Estimates from a network trained on simulations for possibly hypothetical materials:

* Rb2CaOsO6 in I4/m, no. 87: ML-DFT-r2SCAN hole mass (along c) 4.4 m_e
* NaLiSnBr4 in Imma, no. 74: ML-r²SCAN+rVV10 hole mass (along c) 1.58 m_e
* Cs2LiPO4 in P-1: ML-DFT-r2SCAN hole mass (along c) 9.6 m_e
* K2Li2S2O in C2/m, no. 12: ML-r²SCAN+rVV10 hole mass (along c) 2.35 m_e